At the ML-r²SCAN level, Sc3Co2Zn9 (space group Immm) shows a ħω_p of 2.99 eV.

According to ML-r2SCAN+rVV10, hexagonal Zr$_3$Al$_3$C$_5$(0001)/tetragonal BaTiO$_3$(110), coincidence cell 2 (remark: this method failed a lab check) has a work of separation (WoS) of 1.97 J m⁻².

According to ML-HSE06, C$_{16}$H$_{13}$ClO$_3$S (space group P$\bar{1}$, No. 2) has an estimated energy gap of 4.09 eV.

According to ML-r2SCAN+rVV10, C$_{18}$H$_{14}$CuN$_8$ (space group P$\bar{1}$, No. 2) has a formation enthalpy of 0.10 eV per atom.

At the ML model of a dielectric-dependent hybrid + spin-orbit coupling level, the junction between La$_{0.5}$Y$_{0.5}$Al$_{0.25}$Sc$_{0.75}$O$_3$ and Ag$_{0.5}$K$_{0.5}$NbO$_3$, strained to TbScO$_3$ (001) (remark: this method failed a lab check) shows a conduction band step from La$_{0.5}$Y$_{0.5}$Al$_{0.25}$Sc$_{0.75}$O$_3$ to K$_{0.5}$Ag$_{0.5}$NbO$_3$ of -3.32 eV.

At the ML-r2SCAN+rVV10 with HSE06 band edges level, Fm-3m VH2(111) on Fm-3m HoN(100) (remark: this method failed a lab check; 4f levels left out) shows a Schottky barrier to the conduction band of -0.05 eV.

At the ML-HSE06 level, Cs$_4$Tl$_6$Co$_5$Cl$_{20}$ (space group C2, No. 5) shows an estimated energy gap of 2.18 eV.

According to ML-r2SCAN with HSE06 band edges, the $\mathrm{Sn_{Sb}}$ defect in LiSbF$_6$ (space group R$\bar{3}$, No. 148) (in the growth that favours it most) (remark: further charges may be stable) has an E$_{form}$ (E$_F$ at midgap) of 0.40 eV.

At the ML-r2SCAN+rVV10 with HSE06 band edges level, orthorhombic Zn$_2$PN$_3$(100) with a cubic Ag(110) overlayer, coincidence cell 2 (remark: this method failed a lab check) shows a Schottky barrier to the conduction band of 2.28 eV.

At the ML-r²SCAN level, the (11-22) surface of Sn2Ge3Mo2W4 (space group P3112) shows an electron work function of 4.44 eV.

According to ML-r2SCAN+rVV10, Cu$_2$ZnAs$_2$ (space group R$\bar{3}$, No. 148) has an estimated energy gap of 0.00 eV.

According to ML-r2SCAN+rVV10, C$_4$H$_8$ZnN$_2$O$_8$S (space group P$\bar{1}$, No. 2) has a formation enthalpy of -0.84 eV per atom.

At the ML-r²SCAN level, CsSiAsTe (space group P63mc) shows an isotropic average of the lattice thermal conductivity tensor at room temperature without isotopic disorder (phonon Boltzmann equation, r2SCAN meta-GGA) of 0.93 W/(m·K).

At the ML-r²SCAN level, amorphous silicon aluminum phosphorus oxide (Al/(Si+Al+P) = 0.39, P/(Si+Al+P) = 0.08) (remark: a learned potential made the glass) shows an ε$_s$ of 4.88.

According to ML-r2SCAN+rVV10 with HSE06 band edges, the $\mathrm{Pd_{Ga}}$ defect in BiIn$_2$GaS$_6$ (space group P2$_1$/m, No. 11) (remark: further charges may be stable) has a (1+/0) thermodynamic transition level above the valence band edge of 0.87 eV.

At the ML-r2SCAN+rVV10 with HSE06 band edges level, tetragonal PdS(001) with a TiO$_2$(112) [I4$_1$/amd] overlayer shows a valence band step from PdS to TiO$_2$ of -2.50 eV.

At the ML-r²SCAN level, a (01$\bar{1}$2) slab of Zr$_2$N$_2$O (space group P$\bar{3}$m1, No. 164) (from the bulk band edges) shows an ionisation energy of 4.56 eV.

According to ML-r²SCAN, the $\mathrm{V_{La}}^{×}$ defect in La$_2$Al$_4$In$_3$ (space group Cmce, No. 64) (La-rich) has a formation energy of 3.02 eV.

At the ML-r2SCAN+rVV10 level, a bilayer of YCBr (remark: this method failed a lab check) shows a reversible work of separation per unit interface area of 0.226 J m⁻².

According to ML-r2SCAN+rVV10, amorphous silicon magnesium oxide (Mg/(Si+Mg) = 0.45) (remark: a learned potential made the glass) has a Young's modulus of elasticity of 91 GPa.

According to ML-r²SCAN, amorphous aluminum scandium strontium silicon oxide (Al$_{0.86}$Sc$_{0.05}$Sr$_{0.05}$Si$_{0.04}$O$_{1.495}$) (remark: a learned potential made the glass) has an estimated bandgap with tail states of 4.17 eV.

At the ML-HSE06 level, Sr$_2$MgInO$_5$ (space group Cmc2$_1$, No. 36) shows an estimated energy gap of 1.01 eV.

At the ML-r2SCAN+rVV10 level, a bilayer of AuTeCl (remark: this method failed a lab check) shows a reversible work of separation per unit interface area of 0.272 J m⁻².

At the ML-r2SCAN with HSE06's shift level, amorphous hafnium lanthanum barium oxide (Hf$_{0.87}$La$_{0.07}$Ba$_{0.06}$O$_{1.905}$) (remark: a learned potential made the glass; this method failed a lab check) shows an estimated optical band gap (Tauc) of 5.52 eV.